A fitted model's guesses for real and hypothetical materials (not simulated directly):

formula  space group  case  theory  remark  result
amorphous Sc18Si14.9Al6.3O49.8N10.9  -  -  ML-r2SCAN meta-GGA  a learned potential made the glass  energy of formation (E_form) -2.92 eV/atom
single-layer BiOI on a RhTe2 electrode  -  -  ML-r2SCAN+rVV10  -  unrelaxed work of separation W_sep 0.24 J/m^2
CaTiAs2  R-3m  -  ML-r2SCAN meta-GGA  -  predicted band gap 0.00 eV
amorphous Ta-Te-Ti-Nb-O (cation ratio Ta:Te:Ti:Nb = 47:34:11:8)  -  -  ML-r2SCAN meta-GGA  a learned potential made the glass  static dielectric constant ε0 21.3
Mg4Ta5C8  Immm, orthorhombic  (103) facet  ML-r2SCAN meta-GGA  -  vacuum work function 3.93 eV
film of largely disordered BaAl on a-Al2O3  -  -  ML-r2SCAN meta-GGA  a learned potential made the glass; this method failed a lab check  effective work function of the metal on the dielectric 3.15 eV
BiSiSbO6  P-31c, trigonal  -  ML-r2SCAN meta-GGA  without LO-TO splitting  ω_max(Γ) 771 cm⁻¹
MgSe2  Pa-3, cubic  -  ML-r2SCAN+rVV10  -  Tr(κL)/3 of the isotopically pure material at room temperature (BTE, r2SCAN functional) 7.9 W m⁻¹ K⁻¹
Mg3Ir2In2  R-3m, rhombohedral  (0001) facet  ML-r2SCAN meta-GGA  -  surface energy per unit area 0.91 J/m^2
Pm-3m TmIn3(111) on Pmn21 Cu2CdSiS4(110)  -  -  ML-r2SCAN+rVV10 with HSE06 band edges  this method failed a lab check; 4f levels left out  n-SBH 0.97 eV
tellurium disulfide  Cmce, orthorhombic  -  ML-r2SCAN and r2SCAN+rVV10  -  ε(0) 38.7
HfAl3 on Ge(110)  -  -  ML-r2SCAN with HSE06 band edges  this method failed a lab check  n-SBH 0.47 eV
tantalum diboride  P6/mmm, hexagonal  (0001) facet  ML-r2SCAN meta-GGA  -  r2SCAN-calculated hydrogen adsorption energy ΔE_H -1.11 eV
Fe8Ni4Mo3  I4mm, tetragonal  -  ML-r2SCAN meta-GGA  -  bulk modulus B 194 GPa
K3MoO5  P3m1, trigonal  -  ML-HSE06 with spin-orbit coupling where it matters, over all directions  -  effective mass of electrons 15.4 m₀
LaUAlS2O12  P-1, triclinic  -  ML-HSE06 hybrid DFT  -  optical dielectric constant 2.98
bilayer Zr2PTe2  -  -  ML-r2SCAN+rVV10  this method failed a lab check  separation energy per unit area 0.361 J/m^2
amorphous germanium-antimony-tellurium (14 at.% Ge, 12 at.% Sb and 74 at.% Te)  -  -  ML-r2SCAN+rVV10  a learned potential made the glass  formation energy relative to the pure elements 0.06 eV/atom
HfGe on ZnO(0001)  -  -  ML-r2SCAN with HSE06 band edges  this method failed a lab check  n-SBH -0.84 eV
Cr3Fe5  P-4m2, tetragonal  -  ML-r2SCAN meta-GGA  -  modulus of elasticity in shear 93 GPa
K3NdAs2S8  C2/c  -  ML-r2SCAN+rVV10  -  modulus of elasticity in shear 10.2 GPa
Zn3SrTe4  P-43m, cubic  -  ML-GW (G₀W₀@r2SCAN)  -  predicted band gap 2.26 eV
amorphous Al97H3 at 2.188 g/cm³  -  -  ML-r2SCAN+rVV10  a learned potential made the glass  E 91 GPa
NaV2CSe2  P-3m1, trigonal  -  ML-r2SCAN meta-GGA  -  bulk modulus B 84 GPa